Surrogate-model predictions

Q: What does ML-predicted r2SCAN+rVV10 give for LiAlGe(110) on NaBr(100)?
A: The work of separation is 0.4 J/m².